| crystal | method | unrelaxed work of separation [J/m²] |
|---|---|---|
| Au(111) contact to 1L-ZrSe3 | ML-r2SCAN+rVV10 | 0.87 |
| monolayer Bi2Se3 on Os(0001) | ML-r2SCAN+rVV10 | 2.55 |
| Pt3Sn(111) contact to 1L-phosphorene | ML-r2SCAN+rVV10 | 2.09 |
| Ag(100) contact to 1L-GeS | ML-r2SCAN+rVV10 | 0.82 |
| monolayer PdS2 on VS2 | ML-r2SCAN+rVV10 | 0.31 |
| AuAl2(111) contact to 1L-BiOCl | ML-r2SCAN+rVV10 | 0.35 |
| monolayer Bi2Se3 on PdTe2 | ML-r2SCAN+rVV10 | 0.30 |
| monolayer phosphorene on Ru(11-20) | ML-r2SCAN+rVV10 | 6.09 |
| monolayer BiOI on Ag(100) | ML-r2SCAN+rVV10 | 0.50 |
| monolayer PtSe2 on WSi2(110) | ML-r2SCAN+rVV10 | 1.24 |
| MoSi2(110) contact to 1L-MoTe2 | ML-r2SCAN+rVV10 | 0.92 |
| Ta2Se contact to 1L-PtS2 | ML-r2SCAN+rVV10 | 0.38 |
| PdBi2 contact to 1L-h-BN | ML-r2SCAN+rVV10 | 0.27 |
| PdTe2 contact to 1L-BiOBr | ML-r2SCAN+rVV10 | 0.22 |
| monolayer BiOBr on Ta2Se | ML-r2SCAN+rVV10 | 0.27 |
| graphite contact to 1L-MoSi2N4 | ML-r2SCAN+rVV10 | 0.35 |